an ML model of a dielectric-dependent hybrid + spin-orbit coupling gives a PbSnO3/BaZrO3 heterostructure, coherently strained to (001)-oriented Ba0.5Pb0.5TiO3 (remark: this method failed a lab check) a valence-band edge of the first layer above that of the second layer of 0.77 eV.